These calculated values have been blurred a little, so none is exact

At the approximate HSE06 level, the V_Cd–Br_Te complex in CdTe shows a pairing energy (isolated defects minus complex) for (Br_Te-V_Cd)^• formed from Br_Te^• + V_Cd^× of 0.82 eV. According to approximate HSE06, the Sr_Zr–Cl_O complex in monoclinic ZrO2 (space group P21/c, #14) (remark: the host may rearrange around Cl_O(+3); the host may rearrange around Sr_Zr(0)) has a pairing energy (isolated defects minus complex) for (Cl_O-Sr_Zr)^••• formed from Cl_O^••• + Sr_Zr^× of 0.94 eV. At the approximate HSE06 level, the Sc_Mg–Al_Mg complex in MgO shows a transition level ε(+2/+1) measured down from the CBM of 0.88 eV. At the approximate HSE06 level, the Ga_Sb–Ga_Sb complex in GaSb (remark: at or just beyond a band edge in HSE06) shows a transition level ε(-3/-4) measured down from the CBM of 0.23 eV. According to approximate HSE06, the Mg_B–Be_B complex in cubic BN has a pairing energy (isolated defects minus complex) for (Be_B-Mg_B)′′ formed from Be_B′ + Mg_B′ of -0.7 eV. At the approximate HSE06 level, the Zn_In–C_O complex in bixbyite In2O3 (space group Ia-3, #206) shows a pairing energy (isolated defects minus complex) for neutral defects of 3.44 eV. At the approximate HSE06 level, the B_Si–B_Si complex in Si2N2O (space group Cmc21, #36) (remark: the host may rearrange around B_Si–B_Si(+1); the host may rearrange around B_Si–B_Si(0)) shows a transition level ε(+1/0) measured down from the CBM of 5.2 eV. At the approximate r2SCAN level, P interstitial migration in Si3N4 (space group P63/m, #176) (β-phase, singly positive) shows a migration barrier along [0 0 1] of 0.49 eV. At the approximate HSE06 level, the V_Al–F_O complex in rhombohedral AlLaO3 (space group R-3c, #167) shows a pairing energy (isolated defects minus complex) for n-type limit, EF = Ec of 1.07 eV. At the approximate HSE06 level, the V_O–V_O complex in ferroelectric orthorhombic HfO2 shows a transition level ε(+4/+2) measured from the VBM of 3.4 eV. At the approximate r2SCAN level, Si interstitial migration in WSe2 (space group P63/mmc, #194) (bulk 2H, doubly positive) shows an E_mig within the (0 0 1) plane of 0.91 eV. At the approximate r2SCAN level, Sb migration by the interstitial mechanism in ZrSiO4 (space group I41/amd) (zircon-type, charge +3) shows a migration barrier along [0 0 1] of 1.95 eV. At the approximate HSE06 level, the F_O–Al_Y complex in cubic Y2O3 shows a transition level ε(+1/0) measured down from the CBM of 0.76 eV. At the approximate HSE06 level, the Fe_i–Al_Si complex in Si shows a transition level ε(+1/0) measured from the VBM of 0.21 eV. At the approximate r2SCAN level, diffusion of S-site Se via S vacancies in ZnS (space group F-43m, #216) (zinc-blende, doubly positive) shows a migration energy (Em) for three-dimensional transport of 1.86 eV. At the approximate HSE06 level, Sn on Ga's site next to W on In's site in InGaZnO4 (space group P2/m) (an ordered alloy) (remark: Sn_Ga–W_In(+3) can rearrange into a lower defect) shows a pairing energy (isolated defects minus complex) for (Sn_Ga-W_In)^••• formed from Sn_Ga^• + W_In^•• of -0.67 eV. According to approximate HSE06, F on O's site next to Ti on Hf's site in HfZrO4 (space group Pc) (an ordered alloy) has a pairing energy (isolated defects minus complex) for neutral defects of 2.38 eV. At the approximate r2SCAN level, Si migration by the interstitial mechanism in BeO (space group P63mc) (wurtzite, charge +4) (remark: In r2SCAN another form that isn't compact lies up to 0.5 eV below the one that the barrier counts from) shows an E_mig within the (0 0 1) plane of 2.48 eV. According to approximate HSE06, the H_i–Mg_Sc complex in bixbyite Sc2O3 has a pairing energy (isolated defects minus complex) for (Mg_Sc-H_i)^• formed from Mg_Sc^× + H_i^• of 0.34 eV. At the approximate r2SCAN level, Mg interstitial migration in SnO2 (space group P42/mnm, #136) (rutile, doubly positive) shows a migration barrier along [0 0 1] of 0.51 eV. According to approximate HSE06, the V_C–Sc_Si complex in 4H-SiC has a pairing energy (isolated defects minus complex) for (Sc_Si-V_C)^× formed from Sc_Si′ + V_C^• of 3.18 eV. According to approximate HSE06, the V_Ge–P_Si complex in zinc-blende Si0.5Ge0.5 (ordered arrangement of the alloy atoms) (remark: P_Si–v_Ge(+1) can rearrange into a lower defect; P_Si–v_Ge(0) can rearrange into a lower defect; at or just beyond a band edge in HSE06) has a transition level ε(+1/0) measured from the VBM of -0.05 eV. At the approximate HSE06 level, Mg on Al's site next to Zn on Al's site in alpha-Al2O3 (space group R-3c) shows a pairing energy (isolated defects minus complex) for (Mg_Al-Zn_Al)^× formed from Mg_Al^× + Zn_Al^× of 0.5 eV. At the approximate HSE06 level, the Te_P–S_P complex in GaP shows a pairing energy (isolated defects minus complex) for (S_P-Te_P)^•• formed from S_P^• + Te_P^• of -0.35 eV. According to approximate HSE06, the Sn_Ga–N_O complex in beta-Ga2O3 has a pairing energy (isolated defects minus complex) for neutral defects of 1.95 eV. At the approximate r2SCAN level, Cr interstitial migration in ZnTe (net charge 0, unpaired electrons: 4) (remark: The search reached its limit of time before it had tried every likely hop, so a lower path is likelier than usual; In r2SCAN, at the highest saddle, a mostly filled level lies 0.15 eV above the host's conduction edge, so with that method's gap the defect may not hold this charge there; The lowest form's or the saddle's largest moves, in the smaller cell and then in HSE06, add up to over 0.8 Å, so HSE06's value is less sure) shows a migration energy (Em) for three-dimensional transport of 0.42 eV. According to approximate HSE06, N on O's site next to interstitial H in rutile GeO2 (space group P42/mnm) (remark: N_O–H_i(+6) can rearrange into a lower defect; N_O–H_i(+6) may not be converged; the host may rearrange around N_O–H_i(+6); N_O(+5) can rearrange into a lower defect; N_O(+5) may not be converged; the host may rearrange around N_O(+5)) has a pairing energy (isolated defects minus complex) for p-type limit, EF = Ev of -1.37 eV. According to approximate HSE06, Fe interstitial migration in ordered In0.5Ga0.5As (space group P-4m2, #115) (ordered zinc-blende, singly positive, unpaired electrons: 3) (remark: The search reached its limit of time before it had tried every likely hop, so a lower path is likelier than usual) has an E_mig within the (0 0 1) plane of 0.35 eV. At the approximate HSE06 level, the O_C–Ge_C complex in C (space group Fd-3m, #227) shows a transition level ε(+2/+1) measured from the VBM of 0.01 eV. At the approximate HSE06 level, S on N's site next to Ti on Al's site in wurtzite AlN (space group P63mc) shows a pairing energy (isolated defects minus complex) for (S_N-Ti_Al)^× formed from S_N^• + Ti_Al′ of 1.45 eV. According to approximate HSE06, the Ti_Hf–La_Hf complex in HfSiO4 (space group I41/amd, #141) has a pairing energy (isolated defects minus complex) for (La_Hf-Ti_Hf)^× formed from La_Hf^× + Ti_Hf^× of 0.16 eV. According to approximate r2SCAN, B migration by the interstitial mechanism in MoS2 (space group P63/mmc) (bulk 2H, charge +1) has an E_mig within the (0 0 1) plane of 0.56 eV.